# Approximate values from a learned model for known or invented materials

Ag2BiGaS4 (Pmn21), (100) surface by ML-r²SCAN+rVV10 → surface energy 0.4 J m-2
TiV11Au3Si (Cm), (13-1) face by ML-GGA-PBEsol → surface energy 2.6 J m-2